Predictions of a model fitted to DFT for real and hypothetical materials (not first-principles results)

formula; symmetry; theory; hole mass [m_e]
Ba₄CdGeSe₈Sn; Cm; ML-r²SCAN+rVV10; 1.47
F₆OsSr; P1̄; ML-r²SCAN; 17.3
F₁₃O₃P₃Sn₂; Cm; ML-r²SCAN; 5.3
LaO₃Sb; R3̄; ML-r²SCAN; 2.16
BiSc₃Te₆; Cm; ML-r²SCAN+rVV10; 0.43
Er3CoGaS7; P63; ML-r²SCAN; 3.4
Ba₃Ga₂Mn₃Si₃Te₁₄; P3; ML-r²SCAN+rVV10; 2.04
Mg2PI; I-42d; ML-r²SCAN+rVV10; 1.86
C₄H₂OS₄; P2₁/c; ML-r²SCAN+rVV10; 4.3
C₁₃H₁₆AgSBr₂; P1̄; ML-r²SCAN+rVV10; 5.6
GeN₃Sr₃; R3̄; ML-r²SCAN; 1.22
Bi₂Ga₇Li₇Se₃Te₁₄; P2₁/c; ML-r²SCAN+rVV10; 0.94
O₅WZr; Pnma; ML-r²SCAN+rVV10; 2.70
Cl₆InMgRb; P312; ML-r²SCAN+rVV10; 10.7
Ac₄O₄S₂Te; P1̄; ML-r²SCAN; 1.21
Na4FeCr3O8; P63mc; ML-r²SCAN+U; 10.2